Machine-learning estimates, not calculations

With estimated r2SCAN+rVV10, we obtain for Pm-3m LaZn(111) on Pm-3m MgAu(110) a work of separation (WoS) of 1.9 J/m². Calculations on a TiSi2(010) (Cmcm)/LaRh2(100) (Fd-3m) junction with estimated r2SCAN+rVV10 yield a work of separation (WoS) of 3.8 J/m². Calculations on an AlAs(100) (F-43m)/Zn3P2(001) (P4_2/nmc) junction with estimated r2SCAN+rVV10 yield a work of separation (WoS) of 1.4 J/m². With estimated r2SCAN+rVV10, we obtain for an Al(100) (Fm-3m)/LaInO3(100) (Pnma) junction (remark: this method failed a lab check: work of separation) a work of separation (WoS) of 1.9 J/m². Calculations on a TiRe(110) (Pm-3m)/SmRh(111) (Pm-3m) junction with estimated r2SCAN+rVV10 yield a work of separation (WoS) of 3.8 J/m². Calculations on P63/mmc Co(10-10) on P63/mmc Hf(10-11) with estimated r2SCAN+rVV10 yield a work of separation (WoS) of 4.4 J/m². With estimated r2SCAN+rVV10, we obtain for I41/a SrMoO4(001) on Fm-3m Cs2TeBr6(100) a work of separation (WoS) of 0.2 J/m². With estimated r2SCAN+rVV10, we obtain for a TiN(100) (Fm-3m)/CuAu(110) (P4/mmm) junction a work of separation (WoS) of 1.6 J/m². Calculations on a HfSi(110) (Pnma)/NiB(010) (Cmcm) junction with estimated r2SCAN+rVV10 yield a work of separation (WoS) of 2.5 J/m². With estimated r2SCAN+rVV10, we obtain for an YSe(100) (Fm-3m)/Ba3As2O8(0001) (R-3m) junction (remark: this method failed a lab check: work of separation) a work of separation (WoS) of 0.5 J/m². With estimated r2SCAN+rVV10, we obtain for Pm-3m YB6(111) on Fm-3m CdF2(111) (remark: this method failed a lab check: work of separation) a work of separation (WoS) of 1.1 J/m². Calculations on Pm-3m SrZrO3(100) on Fm-3m LiI(110) with estimated r2SCAN+rVV10 yield a work of separation (WoS) of 0.8 J/m². Calculations on a ScPd3(100) (Pm-3m)/Nb2C(011) (Pnma) junction with estimated r2SCAN+rVV10 yield a work of separation (WoS) of 3.2 J/m². With estimated r2SCAN+rVV10, we obtain for a LaRu2(110) (Fd-3m)/VNi3(001) (I4/mmm) junction a work of separation (WoS) of 4.5 J/m². With estimated r2SCAN+rVV10, we obtain for a FeNi3(111) (Pm-3m)/BN(111)A (F-43m) junction (remark: this method failed a lab check: work of separation) a work of separation (WoS) of 3.8 J/m². Calculations on Cmcm YGe3(010) on I-42d CuAlSe2(110) with estimated r2SCAN+rVV10 (remark: this method failed a lab check: work of separation) yield a work of separation (WoS) of 1.4 J/m².